| compound | method | remark | density [g/cm^3] |
|---|---|---|---|
| melt-quenched amorphous Ca0.73Ni0.27 | ML-DFT-r2SCAN | a learned potential made the glass | 2.34 |
| amorphous N97Lu3 oxide | ML-r2SCAN+rVV10 | a learned potential made the glass | 3.41 |
| glassy TiSiOx (Ti:Si = 69:31) | ML-r2SCAN+rVV10 | a learned potential made the glass | 3.26 |
| glassy Ta0.68Si0.26Ga0.06Ox | ML-r2SCAN+rVV10 | a learned potential made the glass | 5.98 |
| glassy Se0.74Ga0.13As0.13 | ML-r2SCAN+rVV10 | a learned potential made the glass | 4.43 |
| glassy Te0.8S0.12Ag0.08 | ML-r2SCAN+rVV10 | a learned potential made the glass | 5.78 |
| glassy Ti0.36Ta0.36Si0.16Nb0.12Ox | ML-r2SCAN+rVV10 | a learned potential made the glass | 5.17 |
| melt-quenched amorphous Fe0.44Zr0.36B0.2 | ML-DFT-r2SCAN | a learned potential made the glass | 6.84 |
| glassy zinc gallium indium oxide (Ga/(Zn+Ga+In) = 0.41, In/(Zn+Ga+In) = 0.13) | ML-r2SCAN+rVV10 | a learned potential made the glass | 5.58 |
| amorphous Al95Nb5 oxide | ML-r2SCAN+rVV10 | a learned potential made the glass | 3.33 |
| amorphous As17Ge14Se50W19 | ML-r2SCAN+rVV10 | a learned potential made the glass | 5.84 |
| melt-quenched amorphous Fe0.61Ta0.2Mo0.19 | ML-DFT-r2SCAN | a learned potential made the glass | 10.70 |
| amorphous Mg36W35Si15Nb14 oxide | ML-r2SCAN+rVV10 | a learned potential made the glass | 4.69 |
| glassy silicon hafnium oxynitride (Si0.76Hf0.24O1.063N0.624) | ML-r2SCAN+rVV10 | a learned potential made the glass | 4.34 |
| glassy Hf0.76Ba0.24Ox | ML-r2SCAN+rVV10 | a learned potential made the glass | 8.15 |
| glassy Te0.45As0.33Se0.22 | ML-r2SCAN+rVV10 | a learned potential made the glass | 5.14 |